Values estimated by a neural network for known or invented materials (not first-principles results)

Q: What does ML-r2SCAN+rVV10 give for the (02-21) surface of InPb2Sb (R3m)?
A: The γ_surf is 0.49 J/m².

Q: What does ML-HSE06 + SOC give for Si0.96875Sn0.03125/Si0.875Ge0.125 on Si0.25Ge0.75(001) (remark: this method failed a lab check)?
A: The conduction band offset of Si0.875Ge0.125 with respect to Si0.96875Sn0.03125 is 0.03 eV.

Q: What does ML-r2SCAN and r2SCAN+rVV10 give for F7NbSn (P2_1/m)?
A: The static relative permittivity is 23.8.

Task: estimate the ML-r2SCAN+rVV10 result for monoclinic BiVO4(110) covered by ilmenite-type CaSnO3(01-12) (remark: this method failed a lab check).
Answer: work per unit area to separate the interface into two free surfaces 1.06 J/m²